Machine-learning estimates, not calculations

crystal & space group & system & method & result \\
\hline
α-Al2O3 & R-3c & Sc–vacancy defect pair (Sc_Al–V_O) & ML-estimated HSE06 & pairing energy for Sc_Al^{×} + V_O^{•} ⇌ (Sc_Al–V_O)^{•} (positive means attraction) 0.53 eV \\
β-Ga2O3 & C2/m & P on O's site next to interstitial Cl & ML-HSE06 & pairing energy for Fermi level at the host's own trapped hole's level (positive means attraction) -0.58 eV \\
HfZrO4 & Pc & La on Zr's site next to P on O's site, an ordered alloy & ML-estimated HSE06 & pairing energy for La_Zr′ + P_O^{•••••} ⇌ (La_Zr–P_O)^{••••} (positive means attraction) 1.21 eV \\
AsGa & - & Sb–H defect pair (Sb_Ga–H_i) & ML-HSE06 & pairing energy for neutral pair from neutral constituents (positive means attraction) 2.03 eV \\
BN & F-43m & C on N's site next to Zr on B's site & estimated HSE06 & pairing energy for C_N^{×} + Zr_B^{•} ⇌ (C_N–Zr_B)^{•} (positive means attraction) 0.33 eV \\
4H-SiC & P63mc & Pt on Si's site next to a vacancy of Si & ML-HSE06 & pairing energy for Pt_Si^{×} + V_Si′ ⇌ (Pt_Si–V_Si)′ (positive means attraction) 1.01 eV \\
monoclinic HfO2 & P2_1/c & Zr–Cr defect pair (Zr_Hf–Cr_i) & surrogate HSE06 & pairing energy for Zr_Hf^{×} + Cr_i′′ ⇌ (Zr_Hf–Cr_i)′′ (positive means attraction) 0.22 eV \\
wurtzite GaN & P63mc & Sn on Ga's site next to interstitial Ni & estimated HSE06 & pairing energy for E_F at the VBM (positive means attraction) -1.28 eV \\
β-N4Si3 & - & In–O defect pair (In_Si–O_N) & ML-predicted HSE06 & pairing energy for neutral pair from neutral constituents (positive means attraction) 5.13 eV \\
Si & - & Mn–N defect pair (Mn_i–N_i) & ML-estimated HSE06 & pairing energy for Mn_i^{•} + N_i^{×} ⇌ (Mn_i–N_i)^{•} (positive means attraction) 2.12 eV \\
cubic diamond (C) & - & Mo–vacancy pair (Mo_C–V_C) & ML-HSE06 & pairing energy for Mo_C^{×} + V_C′′ ⇌ (Mo_C–V_C)′′ (positive means attraction) 10.58 eV \\
α-quartz SiO2 & P3221 & Mg on Si's site next to interstitial Na & estimated HSE06 & pairing energy for Mg_Si^{•} + Na_i^{•} ⇌ (Mg_Si–Na_i)^{••} (positive means attraction) 0.1 eV \\
rutile GeO2 & P4_2/mnm & Fe–Li defect pair (Fe_Ge–Li_Ge) & ML-HSE06 & pairing energy for Fe_Ge′ + Li_Ge′′′ ⇌ (Fe_Ge–Li_Ge)′′′′ (positive means attraction) -1.2 eV \\
Ge & - & defect pair of the vacancy and vanadium at an interstitial site & surrogate HSE06 & pairing energy for E_F at midgap (positive means attraction) 2.65 eV \\